{"compound": "ferroelectric orthorhombic HfO2", "system": "fluorine on the oxygen site (FO)", "method": "ML-r2SCAN with HSE06 band edges", "remark": "further charges may be stable", "transition level above valence band (+1/0) [eV]": 5.47}
{"compound": "InLaTe3Zn", "space_group": "P21/m", "system": "aluminum on the zinc site (AlZn)", "method": "ML-r2SCAN with HSE06 band edges", "remark": "further charges may be stable", "transition level above valence band (+1/0) [eV]": 1.03}
{"compound": "ZnAl2S4", "space_group": "I-4", "system": "S on Zn's site", "method": "ML-r2SCAN with HSE06 band edges", "remark": "further charges may be stable", "transition level above valence band (+1/0) [eV]": 0.96}
{"compound": "AlGaO3", "space_group": "C2/m", "system": "silicon on the gallium site (SiGa)", "method": "ML-r2SCAN with HSE06 band edges", "remark": "further charges may be stable", "transition level above valence band (+1/0) [eV]": 5.09}
{"compound": "BeGe2N4Zn", "space_group": "I-4", "system": "aluminum on the zinc site (AlZn)", "method": "ML-r2SCAN with HSE06 band edges", "remark": "further charges may be stable", "transition level above valence band (+1/0) [eV]": 3.80}
{"compound": "As2Rh", "space_group": "P21/c", "system": "selenium on the arsenic site (SeAs)", "method": "ML-r2SCAN with HSE06 band edges", "remark": "further charges may be stable", "transition level above valence band (+1/0) [eV]": 0.58}
{"compound": "CdInPSe", "space_group": "R3m", "system": "yttrium on the indium site (YIn)", "method": "ML-hybrid DFT (HSE06)", "remark": "further charges may be stable", "transition level above valence band (+1/0) [eV]": 0.01}
{"compound": "As7In8P", "space_group": "F-43m", "system": "phosphorus-site vacancy (VP)", "method": "ML-r2SCAN+rVV10 with HSE06 band edges", "remark": "further charges may be stable", "transition level above valence band (+1/0) [eV]": 0.48}
{"compound": "BaS3Sn", "space_group": "Pnma", "system": "lithium interstitial defect (Li_i)", "method": "ML-hybrid DFT (HSE06)", "remark": "further charges may be stable", "transition level above valence band (+1/0) [eV]": 1.69}
{"compound": "Br7F8Gd3Sc2", "space_group": "C2/m", "system": "fluorine-site vacancy (VF)", "method": "ML-hybrid DFT (HSE06)", "remark": "further charges may be stable", "transition level above valence band (+1/0) [eV]": 3.35}
{"compound": "Cs3O8P2Y", "space_group": "P21", "system": "iron on the yttrium site (FeY)", "method": "ML-DD-RSH-CAM", "remark": "further charges may be stable", "transition level above valence band (+1/0) [eV]": 1.72}
{"compound": "BCu2GaS4", "space_group": "I-4", "system": "nickel on the copper site (NiCu)", "method": "ML-hybrid DFT (HSE06)", "remark": "further charges may be stable", "transition level above valence band (+1/0) [eV]": 0.64}
{"compound": "AgGaS2", "space_group": "I-42d", "system": "silicon on the gallium site (SiGa)", "method": "ML-r2SCAN with HSE06 band edges", "remark": "further charges may be stable", "transition level above valence band (+1/0) [eV]": 2.25}
{"compound": "In2O3", "space_group": "R-3c", "system": "chlorine on the oxygen site (ClO)", "method": "ML-DD-RSH-CAM", "remark": "further charges may be stable", "transition level above valence band (+1/0) [eV]": 3.61}
{"compound": "PdSbSc", "space_group": "F-43m", "system": "carbon on the antimony site (CSb)", "method": "ML-hybrid DFT (HSE06)", "remark": "further charges may be stable", "transition level above valence band (+1/0) [eV]": 0.01}
{"compound": "FrRbS", "space_group": "R-3m", "system": "francium self-interstitial (Fr_i)", "method": "ML-DD-RSH-CAM", "remark": "further charges may be stable", "transition level above valence band (+1/0) [eV]": 3.96}
{"compound": "C20H17N3", "space_group": "P21", "system": "nitrogen-site vacancy (VN)", "method": "ML-DD-RSH-CAM", "remark": "further charges may be stable", "transition level above valence band (+1/0) [eV]": 0.83}
{"compound": "AgInO2", "space_group": "R-3m", "system": "tin on the indium site (SnIn)", "method": "ML-hybrid DFT (HSE06)", "remark": "further charges may be stable", "transition level above valence band (+1/0) [eV]": 1.52}
{"compound": "ClErMoO4", "space_group": "C2/m", "system": "oxygen-on-chlorine antisite (OCl)", "method": "ML-hybrid DFT (HSE06)", "remark": "further charges may be stable; 4f levels left out", "transition level above valence band (+1/0) [eV]": 1.60}
{"compound": "BaHf2O7SSr3", "space_group": "Cmmm", "system": "chlorine on the oxygen site (ClO)", "method": "ML-hybrid DFT (HSE06)", "remark": "further charges may be stable", "transition level above valence band (+1/0) [eV]": 4.31}
{"compound": "Ag3NO3Se", "space_group": "R3c", "system": "tellurium on the nitrogen site (TeN)", "method": "ML-hybrid DFT (HSE06)", "remark": "further charges may be stable", "transition level above valence band (+1/0) [eV]": 1.16}
{"compound": "C10H14Zn2I2N4Se2", "space_group": "P21/c", "system": "iodine-site vacancy (VI)", "method": "ML-DD-RSH-CAM", "remark": "further charges may be stable", "transition level above valence band (+1/0) [eV]": 3.68}
{"compound": "ZnGa3ON3", "space_group": "P1", "system": "Mn on Zn's site", "method": "ML-r2SCAN with HSE06 band edges", "remark": "further charges may be stable", "transition level above valence band (+1/0) [eV]": 1.24}
{"compound": "As2SrTh", "space_group": "R-3m", "system": "arsenic-site vacancy (VAs)", "method": "ML-hybrid DFT (HSE06)", "remark": "further charges may be stable", "transition level above valence band (+1/0) [eV]": 0.83}
{"compound": "BaMg3N4Ti", "space_group": "Cm", "system": "palladium on the titanium site (PdTi)", "method": "ML-hybrid DFT (HSE06)", "remark": "further charges may be stable", "transition level above valence band (+1/0) [eV]": 0.96}
{"compound": "AgAsS", "space_group": "Pca21", "system": "fluorine on the sulfur site (FS)", "method": "ML-r2SCAN+rVV10 with HSE06 band edges", "remark": "further charges may be stable", "transition level above valence band (+1/0) [eV]": 0.43}
{"compound": "O4TiZr", "space_group": "P2/c", "system": "lithium interstitial defect (Li_i)", "method": "ML-hybrid DFT (HSE06)", "remark": "further charges may be stable", "transition level above valence band (+1/0) [eV]": 4.09}
{"compound": "FeHI3O13Sr2", "space_group": "P21/c", "system": "oxygen-site vacancy (VO)", "method": "ML-r2SCAN with HSE06 band edges", "remark": "further charges may be stable", "transition level above valence band (+1/0) [eV]": 1.02}
{"compound": "Mg4SiN4", "space_group": "P-1", "system": "Si on N's site", "method": "ML-r2SCAN with HSE06 band edges", "remark": "further charges may be stable", "transition level above valence band (+1/0) [eV]": 1.57}
{"compound": "GaO(OH)", "space_group": "Pmn21", "system": "Si on Ga's site", "method": "ML-r2SCAN+rVV10 with HSE06 band edges", "remark": "further charges may be stable", "transition level above valence band (+1/0) [eV]": 5.13}
{"compound": "Cd2MgTe3", "space_group": "Cc", "system": "aluminum on the magnesium site (AlMg)", "method": "ML-r2SCAN+rVV10 with HSE06 band edges", "remark": "further charges may be stable", "transition level above valence band (+1/0) [eV]": 2.14}
{"compound": "ScVO4", "space_group": "I41/amd", "system": "Zr on V's site", "method": "ML-r2SCAN with HSE06 band edges", "remark": "further charges may be stable", "transition level above valence band (+1/0) [eV]": 0.97}